Machine-learning estimates, not calculations

ML-r2SCAN+rVV10 gives P63/mmc Co(10-10) on Pnma Nb2C(201) a work of separation of 3.96 J m⁻². ML-r2SCAN+rVV10 predicts that Fm-3m ZrC(100) on P4/mmm TiAl(101) has a work of separation of 2.57 J m⁻². ML-r2SCAN+rVV10 predicts that the Sr$_2$Nb$_5$O$_9$ (001)/Bi (01$\bar{1}$2) interface has a work of separation of 0.85 J m⁻². ML-r2SCAN+rVV10 gives the RbErO$_2$ (0001)/4H SiC (10$\bar{1}$0) interface a work of separation of 0.53 J m⁻².